Output of a DFT surrogate (not simulated directly):

When tetragonal ZrH<sub>2</sub>(101) on a cubic KHgF<sub>3</sub>(100) substrate is calculated with ML-r²SCAN+rVV10 with HSE06 band edges (remark: this method failed a lab check), the n-type Schottky barrier is -0.14 eV. When K2Zn6O7 (Pnnm) is calculated with ML-r²SCAN, the estimated E<sub>g</sub> is 1.46 eV. When LiK<sub>2</sub>AsO<sub>4</sub> (Pnma, no. 62) is calculated with ML-r²SCAN, the low-frequency dielectric constant is 7.5. When GaNaBr<sub>2</sub>F<sub>2</sub> (Cmcm, no. 63) is calculated with ML-r²SCAN, the average electron effective mass is 0.46 m_e. When the β-(Al<sub>0.375</sub>Ga<sub>0.625</sub>)<sub>2</sub>O<sub>3</sub>/β-Al<sub>1.25</sub>In<sub>0.25</sub>Ga<sub>0.5</sub>O<sub>3</sub> heterojunction (substrate: β-Al<sub>0.5</sub>Ga<sub>1.5</sub>O<sub>3</sub>(−201)) is calculated with an ML model of a dielectric-dependent hybrid + SOC (remark: this method failed a lab check), the conduction band offset E<sub>c</sub>(β-Al<sub>1.25</sub>In<sub>0.25</sub>Ga<sub>0.5</sub>O<sub>3</sub>) − E<sub>c</sub>(β-Al<sub>0.75</sub>Ga<sub>1.25</sub>O<sub>3</sub>) is 0.17 eV. When (SiO<sub>2</sub>)<sub>0.864</sub>(Sc<sub>2</sub>O<sub>3</sub>)<sub>0.08</sub>(Y<sub>2</sub>O<sub>3</sub>)<sub>0.057</sub> glass is calculated with an ML model of a learned potential, the ρ is 2.63 g/cm^3. When HfK<sub>2</sub>Cl<sub>8</sub> (C2/m, no. 12) is calculated with ML-r²SCAN+rVV10, the valence-band hole effective mass is 3.9 m_e. We ran ML-HSE06 + SOC on the AlSb/HgMgS (50% Hg) heterojunction (substrate: InP(001)) (remark: this method failed a lab check) and found that its valence band offset E<sub>v</sub>(AlSb) − E<sub>v</sub>(Hg<sub>0.5</sub>Mg<sub>0.5</sub>S) is 1.74 eV. When As on Sn's site in Pt2SnS6 (C2/m) is calculated with ML-HSE (remark: further charges may be stable), the trap level E<sub>t</sub> − E<sub>v</sub> (1+/0) is 1.23 eV. We ran ML-r²SCAN+rVV10 on Hf3Ti2Te5Se5S5 (P21/m) and found that its shear modulus of elasticity is 18.3 GPa. We ran ML-r²SCAN+rVV10 on the orthorhombic PbO(100)/hexagonal MoTe<sub>2</sub>(0001) interface, fit 2 (remark: this method failed a lab check) and found that its interfacial work of separation is 0.31 J/m2. We ran ML-r²SCAN+rVV10 with HSE06 band edges on P63mc AlN(10-10) on F-43m SiGe(110), fit 2 and found that its valence band offset E<sub>v</sub>(AlN) − E<sub>v</sub>(SiGe) is -2.96 eV.